Estimates, from a fitted model

# ML-estimated formation enthalpy [eV/atom]; ML-estimated volume per atom V₀ [Å³]; ML-estimated highest zone-centre phonon frequency [wavenumbers]; ML-estimated compression modulus [GPa]
SmGa is -0.70 25.2 186 63
HfIr is -1.0 17.24 135 213
Ba₃N₂ is -0.67 27.6 439 36.7
Rh₄AgS is -0.05 14.69 339 181
Zr₃H₂O₇ is -3.1 10.49 1788 154
CsY₂ is 0.07 48.6 150 13.8
Ti₀.₈₅Li₀.₁₅H₁.₅ is -0.49 7.98 1373 119
AlSF is -2.4 15.60 580 67
K₁₁O₃ is -0.75 47.7 253 8.0
Ca₂SmNbO₆ is -3.4 13.37 757 140
NdSe₂ is -1.8 24.4 208 74
Ni₇Sn is -0.13 11.87 279 181
Fe₂WO₄ (space group P2/c, #13) is -1.8 11.17 736 154
Al21Pd8 is -0.57 15.72 377 124
CaO₂ (space group I4/mmm, #139) is -2.2 12.08 908 104
Bi5Br3Na2O7 is -1.4 19.70 553 40.0